Machine-learning estimates, not calculations

With estimated r2SCAN+rVV10, we obtain for HfTe2(0001)/ZnGeAs2(110) (remark: this method failed a lab check: work of separation) a work of separation W_sep of 0.22 J m⁻².